Estimated by a model fitted to DFT

Calculations on the Nb_Al-Si_N complex in wurtzite AlN with surrogate HSE06 (remark: shallow levels aren't counted) yield a ε(+2/+1) above the valence band maximum of 1.18 eV.
With ML-predicted HSE06, we obtain for C on O's site next to Hf on Al's site in theta-Al2O3 [C2/m] (remark: shallow levels aren't counted) a transition level above valence band (+1/0) of 2.79 eV.
With ML-HSE06, we obtain for phosphorus in place of one silicon atom next to scandium in place of one carbon atom in 4H-SiC (remark: shallow levels aren't counted) a thermodynamic charge transition level (+1/0) from the valence band of 1.2 eV.
With ML-estimated HSE06, we obtain for a single Mn atom replacing Hf adjacent to a vacancy on the O sublattice in polar orthorhombic HfO2 [Pca21] (remark: shallow levels aren't counted) a position of the +1/0 level above the VBM of 2.59 eV.
Calculations on a vacant B site adjacent to substitutional Li on the B site in h-BN [P63/mmc] with ML-estimated HSE06 (remark: shallow levels aren't counted) yield a 0/-1 level relative to the VBM of 2.02 eV.
With ML-predicted HSE06, we obtain for the 1NN complex of Ta substituting for Hf with substitutional P on the O site in HfZrO4 [Pc] (an ordered alloy) (remark: shallow levels aren't counted) an energy of the +8/+6 transition above the valence band top of 1.22 eV.
Calculations on the Ca_Ce substitutional defect and the Zn-on-Ce substitution on neighbouring sites in fluorite CeO2 with estimated HSE06 (remark: shallow levels aren't counted) yield a transition level above valence band (-1/-2) of 1.18 eV.
With surrogate HSE06, we obtain for an extra K atom between lattice sites and a vacant Ga site on neighbouring sites in zinc-blende GaAs [F-43m] (remark: shallow levels aren't counted) a transition level above valence band (-1/-2) of 0.19 eV.
Calculations on the first-neighbour pair formed by the Zr_Hf substitutional defect and Ta at a site normally held by Hf in HfSiO4 [I41/amd] with ML-estimated HSE06 (remark: shallow levels aren't counted) yield a -3/-4 level, VBM-referenced of 6.84 eV.
Calculations on interstitial copper beside manganese on the gallium site in zinc-blende GaP with ML-estimated HSE06 (remark: shallow levels aren't counted) yield a thermodynamic charge transition level (+1/0) from the valence band of 0.26 eV.
With ML-estimated HSE06, we obtain for Cl on N's site next to interstitial Na in wurtzite GaN (remark: shallow levels aren't counted) a +3/+1 level, VBM-referenced of 2.54 eV.
Calculations on a complex of substitutional La on the Ga site and Mo occupying one Ga site at nearest-neighbour separation in monoclinic Ga2O3 with estimated HSE06 (remark: shallow levels aren't counted) yield a ε(+3/+2) − E_V of 1.38 eV.
Calculations on the nearest-neighbour pair of interstitial Na and Cd on the Si sublattice in α-quartz SiO2 with ML-HSE06 (remark: shallow levels aren't counted) yield a E(+1/0) − E_VBM of 0.84 eV.
Calculations on an Y atom occupying a Ga site beside W in place of one Ga atom in CuAu-I ordered InGaAs2 [P-4m2] (an ordered alloy) with estimated HSE06 (remark: shallow levels aren't counted) yield an energy of the +2/+1 transition above the valence band top of 0.22 eV.
Calculations on Si on N's site next to interstitial K in sinoite (Si2N2O) with surrogate HSE06 (remark: shallow levels aren't counted) yield a ε(0/-2) above the valence band maximum of 5.93 eV.
With ML-predicted HSE06, we obtain for gallium in place of one silicon atom paired with a Se_Si substitution in diamond cubic Si [Fd-3m] (remark: shallow levels aren't counted) a transition level for +1/0 relative to the VBM of 0.97 eV.
Calculations on a W atom occupying a Zr site beside a Sn atom occupying a Zr site in monoclinic ZrO2 with surrogate HSE06 (remark: shallow levels aren't counted) yield a E(0/-2) − E_VBM of 4.17 eV.
Calculations on the carbon vacancy next to a lithium atom at an interstitial site in cubic diamond (C) with estimated HSE06 (remark: shallow levels aren't counted) yield a +1/0 charge-state transition energy above the VBM of 0.79 eV.
With ML-HSE06, we obtain for the P-on-Y substitution next to Ge at a site normally held by Y in bixbyite Y2O3 (remark: shallow levels aren't counted) an energy of the -3/-4 transition above the valence band top of 5.58 eV.
With estimated HSE06, we obtain for the C interstitial and one C atom in place of a host O atom side by side in hexagonal La2O3 (remark: shallow levels aren't counted) a +8/+6 level relative to the VBM of 1.69 eV.
Calculations on interstitial Li next to interstitial Mn in germanium with estimated HSE06 (remark: shallow levels aren't counted) yield a transition level above valence band (+2/+1) of 0.37 eV.
With ML-HSE06, we obtain for a complex of C at a site normally held by O and Al at a site normally held by Ti at nearest-neighbour separation in tetragonal SrTiO3 (remark: shallow levels aren't counted) a -2/-3 ionization level above the VBM of 2.89 eV.
Calculations on the Fe_Si-Ga_Si pair in β-Si3N4 with ML-estimated HSE06 (remark: shallow levels aren't counted) yield a transition level above valence band (0/-1) of 0.95 eV.
With ML-estimated HSE06, we obtain for a Ti_Al substitution beside calcium substituting for aluminum in rhombohedral LaAlO3 [R-3c] (remark: shallow levels aren't counted) a +1/0 level relative to the VBM of 0.46 eV.